Rough figures, taken from calculations and perturbed at random

1. monoclinic HfO2 [P21/c], W on Hf's site next to a vacancy of O: approximate HSE transition level above valence band (0/-1) 4.66 eV
2. BN [F-43m], Ti migration by the vacancy mechanism, zinc-blende, on B's site, paired with a vacancy of B, charge -2: approximate r²SCAN migration barrier (in all three dimensions) 5.34 eV
3. gallium phosphide, Zn diffusing interstitially, doubly positive: approximate r²SCAN migration barrier (in all three dimensions) 0.68 eV
4. 4H-silicon carbide, B–B complex (B_C–B_C): approximate HSE (remark: B_C–B_C(+4) may not be converged; at or just beyond a band edge in HSE06) transition level above valence band (+4/+1) 0.01 eV
5. α-quartz SiO2 [P3221], C on O's site next to interstitial K: approximate HSE binding energy (positive if they attract) (C_O(0) + K_i(+1) → C_O–K_i(+1)) 0.03 eV
6. C [Fd-3m], Mg on C's site next to a vacancy of C: approximate HSE (remark: Mg_C–v_C(-3) may not be converged; Mg_C–v_C(-4) may not be converged) transition level above valence band (-3/-4) 4.77 eV
7. HfZrO4 [Pc], La on Hf's site next to W on Hf's site, an ordered alloy: approximate HSE transition level above valence band (0/-1) 3.94 eV
8. aluminum nitride, Hf–Ga complex (Hf_Al–Ga_Al): approximate HSE binding energy (positive if they attract) (Fermi level at mid-gap) -0.21 eV
9. 2H-MoS2 [P63/mmc], Cl on S's site next to Se on S's site: approximate HSE (remark: Cl_S–Se_S(0) has its parts in two layers) binding energy (positive if they attract) (between neutral defects) 0.66 eV
10. cubic yttrium oxide, N–N complex (N_O–N_O): approximate HSE binding energy (positive if they attract) (between neutral defects) 0.88 eV
11. Ga2O3 [C2/m], Ar migration by the interstitial mechanism, β-phase, charge 0: approximate HSE migration barrier (along [0 1 0]) 0.5 eV
12. indium phosphide, Sn–Se complex (Sn_In–Se_P): approximate HSE binding energy (positive if they attract) (Se_P(+1) + Sn_In(+1) → Se_P–Sn_In(+2)) -0.61 eV
13. 2H-tungsten disulfide [P6_3/mmc, #194], vacancy–Cl complex (Vac_W–Cl_S): approximate HSE (remark: Cl_S–v_W(-3) may not be converged; at or just beyond a band edge in HSE06) transition level above valence band (-2/-3) 1.63 eV
14. zircon (ZrSiO4), La–La complex (La_Zr–La_Zr): approximate HSE binding energy (positive if they attract) (La_Zr(-1) + La_Zr(0) → La_Zr–La_Zr(-1)) 0.05 eV
15. beta-silicon nitride, Si–Hf complex (Si_N–Hf_Si): approximate HSE (remark: Hf_Si–Si_N(+3) may not be converged) transition level above valence band (+3/+1) 2.16 eV
16. bixbyite indium oxide, Zr–Sn complex (Zr_In–Sn_In): approximate HSE binding energy (positive if they attract) (Fermi level at mid-gap) -0.26 eV
17. gallium nitride, vacancy-assisted diffusion of substitutional Sc on Ga sites, triply negative: approximate r²SCAN migration barrier (within the (0 0 1) plane) 2.13 eV
18. anatase titanium dioxide [I4_1/amd, #141], Zr diffusing interstitially, net charge +4: approximate r²SCAN migration barrier (in all three dimensions) 2.34 eV
19. IGZO [P2/m, #10], Sn–Si complex (Sn_In–Si_Ga), an ordered alloy: approximate HSE binding energy (positive if they attract) (Fermi level at mid-gap) -0.23 eV
20. ZnS [F-43m], Li migration by the vacancy mechanism, zinc-blende, on Zn's site, paired with a vacancy of Zn, charge -3: approximate HSE (remark: The guest and the vacancy have formal charges of one sign, so they may repel, and be kept together only by the definition) migration barrier (in all three dimensions) 1 eV
21. α-quartz germanium dioxide, vacancy–Y complex (Vac_O–Y_Ge): approximate HSE (remark: the host may rearrange around Y_Ge–v_O(-1); Y_Ge can rearrange into a lower defect) binding energy (positive if they attract) (Y_Ge(-1) + v_O(0) → Y_Ge–v_O(-1)) 0.28 eV
22. monoclinic zirconia [P2_1/c, #14], Mg–Hf complex (Mg_Zr–Hf_Zr): approximate HSE binding energy (positive if they attract) (Hf_Zr(0) + Mg_Zr(0) → Hf_Zr–Mg_Zr(0)) -0.12 eV
23. alpha-alumina, Ga–C complex (Ga_Al–C_Al): approximate HSE binding energy (positive if they attract) (C_Al(+2) + Ga_Al(0) → C_Al–Ga_Al(+2)) 0.27 eV
24. 2H-tungsten diselenide [P6_3/mmc, #194], N–Mo complex (N_Se–Mo_W): approximate HSE binding energy (positive if they attract) (Fermi level at the conduction band's bottom) -0.1 eV